Values estimated by a neural network for possibly hypothetical materials:

We ran ML-DFT-r2SCAN on ordered CaMg1.2Zn0.8Ga2 [P63mc] and found that its shear modulus is 38.2 GPa.
When glassy 79.3TiO2·8.7Nb2O5·12PbO is calculated with ML-r2SCAN+rVV10 (remark: a learned potential made the glass), the density is 4.72 g/cm³.
We ran ML-DFT-r2SCAN on RaLa4VAsO12 [C2/c] and found that its electronic permittivity by r2SCAN is 4.14.
When the (110) surface of Mg2SnSiN4 [Pmn21] (from the bulk band edges) is calculated with ML-DFT-r2SCAN, the ionization potential is 4.80 eV.
We ran ML-DFT-r2SCAN on MgHf2 [R-3m] and found that its resistivity at 300 K is 45.7 μΩ cm.
We ran ML-r2SCAN+D4 on the Sn2Sb2Se5 (0001) surface [P-3m1] and found that its ionization potential is 5.29 eV.
We ran ML-r2SCAN+U and HSE06 on Li2FeSiO4 [P21/c] and found that its electronic permittivity is 2.84.
When largely disordered Al on amorphous ZrO2 with 7 O/nm² between them is calculated with ML-DFT-r2SCAN (remark: a learned potential made the glass), the unrelaxed work of separation is 3.67 J/m².
We ran ML-DFT-r2SCAN on the (011) surface of YMgInS4 [Imma] and found that its surface energy is 0.65 J/m2.
We ran ML-DFT-r2SCAN on the (100) surface of CdAlAsS [C2/c] and found that its ionization potential is 5.56 eV.
When the (10-1) surface of CsO3 [P21/c] (from the bulk band edges) is calculated with ML-DFT-r2SCAN, the ionization potential is 5.01 eV.
We ran ML-r2SCAN+rVV10 with HSE06 band edges on P-3m1 MgO2H2(0001) on R-3m Bi2Te3(0001) and found that its valence offset (film less substrate) is -0.50 eV.
We ran ML-r2SCAN, quasi-harmonic to first order on Nd3Se4 [Fmmm] and found that its mean linear thermal expansion at 300 K by r2SCAN is 11.0 10⁻⁶/K.
When amorphous B65Sc35 oxide is calculated with ML-DFT-r2SCAN (remark: a learned potential made the glass), the static dielectric constant is 8.4.
We ran ML-r2SCAN with hybrid band edges, after melting in r2SCAN on a Nb0.9Zr0.1O2.45/Si gate stack (remark: this method failed a lab check) and found that its electron barrier is 0.22 eV.
When CaSn2O5 [Cmcm] is calculated with ML-PBE0, the static dielectric constant is 10.1.
When the Fe3Ta2Te3O (11-20) surface [P63/mcm] is calculated with ML-DFT-PBEsol, the surface energy is 0.40 J/m2.
When Bi2HfO4S [Pc] is calculated with ML-r2SCAN+rVV10, the hole mass is 1.16 m_e.
We ran ML-r2SCAN+rVV10 on I41/a AgTcO4(001) on Pbca HfO2(010) (remark: this method failed a lab check) and found that its work of separation is 1.68 J/m².
When Fe substituting for Sm in SmOF [R-3m] is calculated with ML-r2SCAN with HSE06 band edges (remark: further charges may be stable; 4f levels left out), the transition level above valence band (0/-1) is 3.45 eV.
We ran ML-r2SCAN+rVV10 on Ag(111) on SnO2(110) (rutile structure) (remark: this method failed a lab check) and found that its work of separation is 1.28 J/m².
When Mn5Co3NiF24 [P1] is calculated with ML-r2SCAN+U, the estimated band gap is 0.62 eV.
We ran ML-r2SCAN with HSE06 band edges on Br substituting for S in ordered MgSe0.5S0.5 [P3m1] (remark: further charges may be stable) and found that its transition level above valence band (+1/0) is 3.72 eV.
When the CeZnSbN (101) surface [P4/nmm] (from the bulk band edges) is calculated with ML-DFT-HSE06, the ionization potential is 4.04 eV.